These calculated values have been blurred a little, so none is exact

| Formula | Symmetry | System | Theory | Remark | Result |
|---|---|---|---|---|---|
| hexagonal SiC | P6₃mc | Asᵢ diffusion, 4H, q=+1, unpaired electrons: 2 | approximate DFT-r2SCAN | If the spin changes on the way, to 0 unpaired electrons, the barrier in HSE06 could be as low as 3.06 eV | (0 0 1) in-plane migration barrier 3.19 eV |
| cubic BN | F-43m | vacancy-assisted diffusion of substitutional Al on B sites, zinc-blende, q=-3 | approximate DFT-HSE06 | - | migration barrier in all three dimensions 3.18 eV |
| cubic Y₂O₃ | Ia-3 | vacancy-assisted diffusion of substitutional Ga on Y sites, bixbyite, q=-3 | approximate DFT-r2SCAN | - | migration barrier in all three dimensions 1.92 eV |
| monoclinic InGaZnO₄ | P2/m | Nᵢ diffusion, ordered crystalline, q=+3 | approximate DFT-HSE06 | - | energy barrier for migration along [0 1 0] 1.23 eV |